Surrogate-model predictions

Within ML-predicted hybrid DFT (HSE06), a complex of a Ga dopant on a Si site and a vanadium interstitial in α-quartz SiO2 is found to have a pair binding energy for (Ga_Si-vanadium_i)^{×} formed from Ga_Si′ + vanadium_i^{•} (energy cost of separating the pair) of 1.53 eV.

Within ML-HSE06, oxygen in place of one arsenic atom next to a chromium interstitial in cubic GaAs (remark: shallow levels aren't counted) is found to have a 0/-1 thermodynamic level below the CBM of 0.11 eV.

A complex of a single Hf atom replacing W and O substituting for Se at nearest-neighbour separation in 2H-WSe2 (P63/mmc) was studied in surrogate HSE06 (remark: shallow levels aren't counted), where its E(-1/-2) − E_VBM equals 0.64 eV.

Cl on O's site next to In on Zn's site in wurtzite ZnO was studied in estimated HSE06, where its binding energy at E_F = the conduction band's bottom equals -0.79 eV.

Within surrogate HSE06, a hydrogen interstitial beside molybdenum replacing a gallium atom in wurtzite GaN is found to have a defect-pair binding energy for Mo_Ga(0) + H_i(+1) → Mo_Ga–H_i(+1) of 0.77 eV.

S in place of one O atom beside substitutional Li on the Al sublattice in alpha-Al2O3 (R-3c) was studied in ML-predicted HSE06 (remark: shallow levels aren't counted), where its transition level above valence band (+2/0) equals 2.07 eV.

Within ML-HSE06, a complex of Zn at an Y site and an O vacancy in cubic Y2O3 (Ia-3) (remark: shallow levels aren't counted) is found to have a -2/-3 level, VBM-referenced of 5.41 eV.

One Ge atom in place of a host Si atom and Re occupying one Si site on neighbouring sites in β-Si3N4 was studied in ML-HSE06, where its binding energy (positive if they attract) (between neutral defects) equals 0.04 eV.

The Sc_In-Cu_i pair in zinc-blende InP was studied in estimated HSE06, where its defect-pair binding energy for Sc_In(0) + Cu_i(+1) → Sc_In–Cu_i(+1) equals 0.11 eV.

Within ML-estimated HSE06, the Al_Hf-Sr_Hf complex in monoclinic HfO2 is found to have a binding energy at E_F = the host's own trapped hole's level of 0.6 eV.

Within ML-predicted HSE06, the C_i-Li_i pair in bulk 2H-WS2 is found to have a binding energy associated with C_i(0) + Li_i(+1) → C_i–Li_i(+1) of 0.6 eV.

Within surrogate HSE06, substitutional Na on the Ga site next to B substituting for Ga in β-Ga2O3 is found to have a binding energy for B_Ga(0) + Na_Ga(-2) → B_Ga–Na_Ga(-2) of 0.48 eV.

Within ML-estimated HSE06, interstitial Cu paired with Na at an interstitial site at nearest-neighbour distance in diamond cubic Si (Fd-3m) is found to have a binding energy (positive if they attract) (between neutral defects) of 0.37 eV.

A complex of As occupying one Ge site and a single P atom replacing Ge at nearest-neighbour separation in SiGe, ordered as zinc blende (the real alloy is random) was studied in ML-HSE06 (remark: shallow levels aren't counted), where its ε(+1/0) − E_V equals 0.98 eV.

The 1NN complex of B at a site normally held by Mg with Nb on the Mg sublattice in B1 MgO was studied in ML-predicted HSE06 (remark: shallow levels aren't counted), where its (+2/+1) level measured from the valence band maximum equals 4.84 eV.

Within ML-HSE06, Hf on Zn's site next to Li on In's site in InGaZnO4 (P2/m) (an ordered alloy) is found to have a binding energy (positive if they attract) (between neutral defects) of 5.64 eV.

Ta on Zr moving with a neighbouring V_Zr carrying total charge -3 in tetragonal ZrO2 was studied in surrogate HSE06, where its activation energy for migration equals 3.52 eV.

Within surrogate HSE06, the Mn_Hf-Na_i pair in HfZrO4 (Pc) (an ordered alloy) (remark: shallow levels aren't counted) is found to have an energy of the +1/0 transition above the valence band top of 1.66 eV.

The interstitial Mn atom carrying total charge +2 in TiO2 (I41/amd) (anatase) was studied in estimated HSE06, where its long-range migration barrier equals 0.83 eV.

Within estimated r2SCAN, interstitial In, q = +3 in LiTaO3 (rhombohedral) is found to have a diffusion barrier of 2.49 eV.

Within ML-predicted HSE06, Zn at a site normally held by In in the first coordination shell of one Cu atom in an interstitial position in bixbyite In2O3 is found to have a binding energy of the pair in charge state 0 of 0.98 eV.

Zn at a site normally held by Mo paired with the Ti_Mo substitutional defect at nearest-neighbour distance in bulk 2H-MoS2 was studied in estimated HSE06, where its binding energy (positive if they attract) (Ti_Mo(-1) + Zn_Mo(-2) → Ti_Mo–Zn_Mo(-3)) equals -0.42 eV.

B at a site normally held by Al immediately neighbouring a single Na atom replacing Al in wurtzite AlN (P63mc) was studied in ML-HSE06, where its binding energy (positive if they attract) (B_Al(+1) + Na_Al(0) → B_Al–Na_Al(+1)) equals 1 eV.

Interstitial Hf diffusion in BeO (P63mc) (wurtzite, charge +2) was studied in surrogate r2SCAN, where its activation energy for migration equals 2.15 eV.